ML estimates for materials that may not exist

compound	symmetry	case	method	remark	transition level above valence band (0/-1) [eV]
MnIn4Ga2S7	R-3	gallium monovacancy	ML-DD-RSH-CAM	further charges may be stable	0.4
Ca3MgTe4	R-3m	antisite magnesium on the tellurium sublattice	ML-r2SCAN+rVV10 with HSE06 band edges	further charges may be stable	2.0
ZnGeP2	I-42d	gold at the zinc position	ML-DD-RSH-CAM	further charges may be stable	0.5
MoS2	R3m	cobalt at the molybdenum position	ML-r2SCAN+rVV10 with HSE06 band edges	further charges may be stable	0.5
Cu2SiSe3	Cc	N on Si's site	ML-r2SCAN with HSE06 band edges	further charges may be stable	0.4
MgCO3	R-3c	lithium at the magnesium position	ML-r2SCAN with HSE06 band edges	further charges may be stable	1.9
Zn3MgS4	I-42m	Zn on S's site	ML-r2SCAN with HSE06 band edges	further charges may be stable	3.1
ordered GaTe0.5Se0.5	P-6m2	selenium monovacancy	ML-DD-RSH-CAM	further charges may be stable	0.8
Sr8Ga16S31	F222	Cl on S's site	ML-HSE06	further charges may be stable	2.5
MgCo2PtO6	Cmmm	Mg vacancy	ML-r2SCAN with HSE06 band edges	further charges may be stable	0.5
DyZrO4	P-1	antisite zirconium on the dysprosium sublattice	ML-DD-RSH-CAM	further charges may be stable; 4f levels left out	6.1
Ca3PbS4	R-3m	P on S's site	ML-r2SCAN+rVV10 with HSE06 band edges	further charges may be stable	0.5
BaIn2Se4	Fddd	nitrogen at the selenium position	ML-HSE06	further charges may be stable	0.9
ordered In0.5Al0.5N	Pmc21	chromium at the indium position	ML-DD-RSH-CAM	further charges may be stable	2.6
β-Sb2O3	-	tin at the antimony position	ML-r2SCAN with HSE06 band edges	further charges may be stable	0.9
WN2	Fd-3m	Nb on W's site	ML-HSE06	further charges may be stable	0.3
Mg4P6N12O	I-43m	bismuth at the magnesium position	ML-HSE06	further charges may be stable	4.5
K3AlAs2	P-1	germanium at the arsenic position	ML-r2SCAN+rVV10 with HSE06 band edges	further charges may be stable	0.7
BeSe	P63mc	lithium at the beryllium position	ML-r2SCAN with HSE06 band edges	further charges may be stable	0.4
BaCO3	Pnma	oxygen monovacancy	ML-HSE06	further charges may be stable	6.0
La2Zr2O7	C2/m	nitrogen at the oxygen position	ML-r2SCAN with HSE06 band edges	further charges may be stable	2.1
Rh2Ge3S3	R-3	nitrogen at the sulfur position	ML-r2SCAN with HSE06 band edges	further charges may be stable	0.0
Lu2Ti4O11	C2/c	antisite lutetium on the titanium sublattice	ML-r2SCAN with HSE06 band edges	further charges may be stable	1.0
Mg2ZnTeO6	Pna21	nitrogen at the oxygen position	ML-DD-RSH-CAM	further charges may be stable	3.9
TiSnO4	I41md	promethium at the tin position	ML-r2SCAN with HSE06 band edges	further charges may be stable; 4f levels left out	0.5
RbSc5Te8	C2/m	phosphorus at the rubidium position	ML-HSE06	further charges may be stable	0.5
BAs	F-43m	hydrogen interstitial	ML-r2SCAN with HSE06 band edges	further charges may be stable	1.0
Mg3Ga2N4	C2/c	antisite gallium on the magnesium sublattice	ML-DD-RSH-CAM	further charges may be stable	3.4
NbS3	P-1	arsenic at the sulfur position	ML-HSE06	further charges may be stable	0.9
ordered Ga0.5Al0.5As	R3m	germanium at the arsenic position	ML-r2SCAN with HSE06 band edges	further charges may be stable	0.1
Cu2HgSnS4	Pmn21	fluorine at the sulfur position	ML-DD-RSH-CAM	further charges may be stable	1.3
ScAlTeO6	P-31c	magnesium at the scandium position	ML-HSE06	further charges may be stable	0.8